CaS$_{0.75}$O$_{0.25}$ possesses an ML-estimated shear modulus of 37.6 gigapascals.